NaV3Ag2Se3O18 in P-1, No. 2 by ML-r2SCAN shifted to the HSE06 gap => direct absorption at 589 nm 0 per μm
C4H5BrN2S in Pca21 by ML-r2SCAN+rVV10 => hole mass (along c) 3 m_e
FrIn3Se5 in P2_12_12, No. 18 by ML-DD-r2SCANH with spin-orbit coupling => excess of the least direct gap over the band gap by DD-r2SCANH 0.00 eV
Rb3Bi2AlF12 in P3_1, No. 144 by ML-r2SCAN meta-GGA => volume 17 Å³/atom